Machine-learned estimates follow: all values approximate what the named method would give, and none is a calculation or measurement. Some random noise has been added.

Density functional theory with surrogate HSE06 puts the binding energy for the nearest-neighbour pair of a single Al atom replacing Cu and the Hf_i defect in Cu2O (Pn-3m) (remark: all defects neutral) at 2.2 eV.
[surrogate HSE06] The defect-defect binding energy for the nearest-neighbour pair of S substituting for O and the S interstitial in MgO (remark: all defects neutral) is about 0.06 eV.
Surrogate r2SCAN+rVV10 work of separation (relaxed separated slabs minus the joined interface, per unit area, with the impurity on its preferred side) for an overlayer of Fe(110) on PdCoO2(01-12) (delafossite structure) with Cl at a dose of 7.0e14 cm^-2 at the buried interface (remark: this method has passed no lab check, and failed one on pairs that react): 0.5 J/m².
For an extra Fe atom between lattice sites placed at the NiGe (MnP type)-on-Si(001) interface (remark: an idealized interface), surrogate r2SCAN gives the interface segregation energy (referenced to the dopant inside the semiconductor, negative if the best interface site attracts it) as about -3.11 eV.
System: a single O interstitial added to a monovacancy with three P substituted in its first shell in germanium (remark: all defects neutral); functional: surrogate HSE06; stepwise interstitial binding energy: 1.10 eV.
Property: segregation energy; system: the Mo interstitial at the buried interface of ZrSi2-covered SiGe(110) (remark: an idealized interface); surrogate r2SCAN value: -2.04 eV.
Using surrogate r2SCAN, we find that the dopant segregation energy (positive if the dopant prefers the semiconductor interior to every interface site) for an interstitial Pt atom at the SiGe(001) face beneath a layer of CoSi2 (remark: an idealized interface) is about -2.63 eV.
Using surrogate HSE06, we find that the neutral complex binding energy for a defect pair in tetragonal SrTiO3 with a single Pd interstitial next to H on the O sublattice is 3.0 eV.
Within surrogate HSE06, the pair binding strength (energy by which the neutral pair lies below its separate neutral constituents) for the nearest-neighbour configuration of a single H interstitial and one Al atom in place of a host Ge atom in SiGe, ordered as zinc blende (the real alloy is random) comes to 2.1 eV.
System: B substituting for Zr in the first coordination shell of Ti at a site normally held by Zr in monoclinic ZrO2; functional: surrogate HSE06; pairing energy (isolated neutral defects minus neutral pair, positive if bound): about 0.9 eV.
The surrogate HSE06 data give the capture energy (drop in energy on adding one neutral interstitial to the neutral cluster) for Ge containing H at an interstitial site attached to a monovacancy with two N substituted in its first shell as 2.6 eV.
The surrogate HSE06 number for the defect-defect binding energy of the 1NN complex of one Si atom in place of a host Te atom with a single Cd vacancy in CdTe (F-43m) (remark: all defects neutral) is 0.84 eV.
